Surrogate-model predictions

According to ML-predicted HSE, Ga on As's site next to interstitial vanadium (V, which isn't a vacancy) in zinc-blende GaAs (F-43m) has an association energy (Ga_As⁻² + vanadium_i⁺¹ ⇌ (Ga_As-vanadium_i)⁻¹, energy cost of separating the pair) of 1.3 eV.

According to ML-estimated HSE, the tin-vacancy pair (Sn_Si–V_N) in beta-Si3N4 (#176) has an association energy (neutral defects, energy cost of separating the pair) of 1.97 eV.

According to ML-HSE, the fluorine-lithium pair (F_O–Li_i) in monoclinic ZrO2 has an association energy (neutral defects, energy cost of separating the pair) of 0.37 eV.

At the estimated HSE level, the calcium-oxygen pair (Ca_In–O_i) in bixbyite In2O3 (#206) shows an association energy (Ca_In⁻¹ + O_i⁺² ⇌ (Ca_In-O_i)⁺¹, energy cost of separating the pair) of 1.68 eV.

According to ML-HSE, the niobium-vacancy pair (Nb_Al–V_Al) in rhombohedral perovskite AlLaO3 has an association energy (Nb_Al⁺² + V_Al⁺¹ ⇌ (Nb_Al-V_Al)⁺³, energy cost of separating the pair) of 0.11 eV.

At the ML-HSE level, As on Ge's site next to interstitial Li in diamond-cubic Ge (Fd-3m) shows an association energy (As_Ge⁺¹ + Li_i⁺¹ ⇌ (As_Ge-Li_i)⁺², energy cost of separating the pair) of -0.33 eV.

At the ML-HSE level, the phosphorus-strontium pair (P_Te–Sr_Cd) in zinc-blende CdTe shows an association energy (neutral defects, energy cost of separating the pair) of 0.3 eV.

At the estimated HSE level, the lanthanum-iron pair (La_Ge–Fe_i) in tetragonal GeO2 shows an association energy (Fermi level in the middle of the gap, energy cost of separating the pair) of 1.27 eV.